amorphous Al61Hf21Si12Zr6 oxide by ML-r²SCAN+rVV10 (remark: a learned potential made the glass) → mass density ρ_m 4.8 g/cm³
amorphous silicon hafnium lanthanum oxide (Si0.6Hf0.24La0.16O1.92) by ML-r²SCAN+rVV10 (remark: a learned potential made the glass) → mass density ρ_m 4.6 g/cm³
amorphous silicon tantalum hafnium oxide (Si0.58Ta0.31Hf0.11O2.155) by ML-r²SCAN+rVV10 (remark: a learned potential made the glass) → mass density ρ_m 4.5 g/cm³
a-Te-Sb-Zr-S (25 at.% Sb, 20 at.% Zr and 16 at.% S, balance Te) by ML-r²SCAN+rVV10 (remark: a learned potential made the glass) → mass density ρ_m 5.4 g/cm³
amorphous Zr38Al38La24 oxide by ML-r²SCAN+rVV10 (remark: a learned potential made the glass) → mass density ρ_m 5.0 g/cm³
amorphous Si82Y9K5Ba4 oxide by ML-r²SCAN+rVV10 (remark: a learned potential made the glass) → mass density ρ_m 2.7 g/cm³
a-TaZnON (32.3 at.% Ta, 3.6 at.% Zn, 23.7 at.% O and 40.4 at.% N) by ML-r²SCAN+rVV10 (remark: a learned potential made the glass) → mass density ρ_m 9.0 g/cm³
amorphous indium tin hafnium oxide (In0.57Sn0.32Hf0.11O1.715) by ML-r²SCAN+rVV10 (remark: a learned potential made the glass) → mass density ρ_m 7.1 g/cm³
amorphous tungsten yttrium tantalum oxide (W0.48Y0.36Ta0.16O2.38) by ML-r²SCAN+rVV10 (remark: a learned potential made the glass) → mass density ρ_m 6.1 g/cm³
Fe-P-Mo amorphous alloy (21 at.% P and 18 at.% Mo, balance Fe) by ML-DFT-r2SCAN (remark: a learned potential made the glass) → mass density ρ_m 7.6 g/cm³
a-Se-S-As-Ge (27 at.% S, 22 at.% As and 19 at.% Ge, balance Se) by ML-r²SCAN+rVV10 (remark: a learned potential made the glass) → mass density ρ_m 3.7 g/cm³
amorphous Hf47N39Zr14 oxide by ML-r²SCAN+rVV10 (remark: a learned potential made the glass) → mass density ρ_m 6.7 g/cm³
amorphous B53Mg25Zr22 oxide by ML-r²SCAN+rVV10 (remark: a learned potential made the glass) → mass density ρ_m 3.3 g/cm³
amorphous hafnium gallium oxide (Hf0.54Ga0.46O1.77) by ML-r²SCAN+rVV10 (remark: a learned potential made the glass) → mass density ρ_m 7.7 g/cm³
a-Al-Hf-Zr-Y-O (cation ratio Al:Hf:Zr:Y = 80:10:5:5) by ML-r²SCAN+rVV10 (remark: a learned potential made the glass) → mass density ρ_m 4.3 g/cm³
amorphous aluminum titanium hafnium lanthanum oxide (Al0.72Ti0.16Hf0.08La0.04O1.62) by ML-r²SCAN+rVV10 (remark: a learned potential made the glass) → mass density ρ_m 4.1 g/cm³
amorphous zirconium aluminum silicon oxide (Zr0.41Al0.41Si0.18O1.795) by ML-r²SCAN+rVV10 (remark: a learned potential made the glass) → mass density ρ_m 4.0 g/cm³
amorphous hafnium zinc zirconium oxide (Hf0.71Zn0.21Zr0.08O1.79) by ML-r²SCAN+rVV10 (remark: a learned potential made the glass) → mass density ρ_m 8.6 g/cm³
Co-Hf-Ba-Al amorphous alloy (23 at.% Hf, 15 at.% Ba and 5 at.% Al, balance Co) by ML-DFT-r2SCAN (remark: a learned potential made the glass) → mass density ρ_m 8.5 g/cm³
amorphous Te79Ti14La4Ge3 oxide by ML-r²SCAN+rVV10 (remark: a learned potential made the glass) → mass density ρ_m 5.4 g/cm³
a-Si-W-O (cation ratio Si:W = 89:11) by ML-r²SCAN+rVV10 (remark: a learned potential made the glass) → mass density ρ_m 2.7 g/cm³
amorphous Hf54Si34Ti12 oxide by ML-r²SCAN+rVV10 (remark: a learned potential made the glass) → mass density ρ_m 6.2 g/cm³
a-SiAlBON (19.6 at.% Si, 11 at.% Al, 10.2 at.% B, 34.9 at.% O and 24.2 at.% N) by ML-r²SCAN+rVV10 (remark: a learned potential made the glass) → mass density ρ_m 2.6 g/cm³
amorphous Sb18Ge7Te54S21 by ML-r²SCAN+rVV10 (remark: a learned potential made the glass) → mass density ρ_m 5.2 g/cm³
amorphous Si87Sr13 oxide by ML-r²SCAN+rVV10 (remark: a learned potential made the glass) → mass density ρ_m 2.6 g/cm³
a-CaSrON (36.2 at.% Ca, 17.8 at.% Sr, 29.9 at.% O and 16.1 at.% N) by ML-r²SCAN+rVV10 (remark: a learned potential made the glass) → mass density ρ_m 3.3 g/cm³
amorphous potassium zinc hafnium oxide (K0.6Zn0.22Hf0.18O0.88) by ML-r²SCAN+rVV10 (remark: a learned potential made the glass) → mass density ρ_m 4.7 g/cm³
a-Si-Se-Ge (37 at.% Se and 19 at.% Ge, balance Si) by ML-r²SCAN+rVV10 (remark: a learned potential made the glass) → mass density ρ_m 3.7 g/cm³
a-SiLaON (30.6 at.% Si, 4.2 at.% La, 60.6 at.% O and 4.6 at.% N) by ML-r²SCAN+rVV10 (remark: a learned potential made the glass) → mass density ρ_m 2.9 g/cm³
a-SiAlLaON (21.3 at.% Si, 12.6 at.% Al, 5.5 at.% La, 41.8 at.% O and 18.8 at.% N) by ML-r²SCAN+rVV10 (remark: a learned potential made the glass) → mass density ρ_m 3.5 g/cm³
a-Se-Ge-In-Sb (20 at.% Ge, 18 at.% In and 10 at.% Sb, balance Se) by ML-r²SCAN+rVV10 (remark: a learned potential made the glass) → mass density ρ_m 5.3 g/cm³
amorphous Nb45La36Ti19 oxide by ML-r²SCAN+rVV10 (remark: a learned potential made the glass) → mass density ρ_m 5.2 g/cm³